Estimates for ideal, clean interfaces

| formula | theory | remark | work of separation [J/m²] |
|---|---|---|---|
| cubic CoGa (110)/cubic ZnTe (110) interface | estimated r²SCAN+rVV10 | this method failed a lab check: work of separation | 1.02 |
| Cmcm TiSi2(001) on P63mc CdS(11-20) | estimated r²SCAN+rVV10 | this method failed a lab check: work of separation | 0.88 |
| monoclinic La2Si2O7 (011)/rhombohedral AgScO2 (0001) interface | estimated r²SCAN+rVV10 | - | 1.72 |
| cubic Ti2C (111)/cubic YNi2 (111) interface | estimated r²SCAN+rVV10 | - | 3.71 |
| cubic InTe (100)/tetragonal Ca4As2O (001) interface | estimated r²SCAN+rVV10 | this method failed a lab check: work of separation | 0.89 |
| tetragonal V3B2 (100)/monoclinic As2Se3 (010) interface | estimated r²SCAN+rVV10 | this method failed a lab check: work of separation | 2.95 |
| cubic MgAg (111)/tetragonal YB4 (100) interface | estimated r²SCAN+rVV10 | - | 2.24 |
| cubic Al (110)/cubic Ir2P (111) interface | estimated r²SCAN+rVV10 | - | 3.64 |
| hexagonal Ti2GaN (0001)/orthorhombic Bi2TeO6 (110) interface | estimated r²SCAN+rVV10 | this method failed a lab check: work of separation | 6.61 |
| rhombohedral Sb2TeSe2 (0001)/cubic SnF3 (111) interface | estimated r²SCAN+rVV10 | - | 0.18 |
| monoclinic Cu6Sn5 (100)/tetragonal Ti5Te4 (110) interface | estimated r²SCAN+rVV10 | - | 0.89 |
| cubic Cu (100)/rhombohedral YOF (0001) interface | estimated r²SCAN+rVV10 | this method failed a lab check: work of separation | 0.47 |
| cubic NdMg2 (100)/cubic BaSnO3 (110) interface | estimated r²SCAN+rVV10 | this method failed a lab check: work of separation | 3.01 |
| orthorhombic BeO2H2 (001)/tetragonal MgH2 (100) interface | estimated r²SCAN+rVV10 | - | 1.09 |
| tetragonal LaCuOS (102)/tetragonal AgInS2 (110) interface | estimated r²SCAN+rVV10 | - | 0.88 |
| P42/mnm SnO2(100) on Pm-3m KTaO3(110) | estimated r²SCAN+rVV10 | - | 1.43 |